Crystal  Functional  Remark  Result
junction between Ga0.8125In0.1875N and Zn0.875Mg0.125O, pseudomorphic on ZnO(0001)  ML-HSE06+SOC  this method failed a lab check  barrier height for holes going from In0.1875Ga0.8125N to Mg0.125Zn0.875O 0.21 eV
junction between Sr0.5Pb0.5Zr0.75Ti0.25O3 and KNb0.5Ta0.5O3, pseudomorphic on PrScO3(001)  an ML model of a dielectric-dependent hybrid+SOC  this method failed a lab check  barrier height for electrons going from Sr0.5Pb0.5Zr0.75Ti0.25O3 to KTa0.5Nb0.5O3 -1.15 eV